Every entry in this file is a machine-learned estimate of what the listed functional would return, not a calculated or measured result. Some random noise has been added.

Going by ML-HSE06, the binding energy (positive if they attract) (between neutral defects) for Si on Mo's site next to interstitial Na in 2H-MoS2 (P63/mmc) should be about 1.18 eV.
The entry for the As_Ti–Mn_i complex in antiferrodistortive SrTiO3 records the ML-HSE06 pairing energy (positive if bound) for neutral pair from neutral constituents as about 0.92 eV.
The binding energy (positive = bound) for neutral pair from neutral constituents that ML-HSE06 assigns to vanadium replacing La adjacent to a Pt interstitial defect in hexagonal lanthanum oxide is 1.74 eV.
Result for Au on Sn's site next to interstitial S in alpha-SnO (P4/nmm), ML-HSE06 level, pair binding energy (neutral pair from neutral constituents, positive = bound): about 0.2 eV.
Density functional theory with ML-HSE06 puts the binding energy of the complex (energy released on pairing) for neutral pair from neutral constituents for substitutional tin on the indium site adjacent to substitutional tellurium on the phosphorus site in zinc-blende InP (F-43m) at 0.2 eV.
The entry for a Zr interstitial next to a F interstitial in monoclinic Ga2O3 records the ML-HSE06 binding energy (positive if they attract) (between neutral defects) as 4.8 eV.
ML-HSE06 predicts the binding energy (positive if they attract) (between neutral defects) for Ga on Mo's site next to interstitial Ni in 2H-MoS2 (P63/mmc) to be 1.33 eV.
Evaluating the binding energy (positive if they attract) (between neutral defects) for P_{O}-B_{i} in wurtzite BeO with ML-HSE06 gives about 6.60 eV.
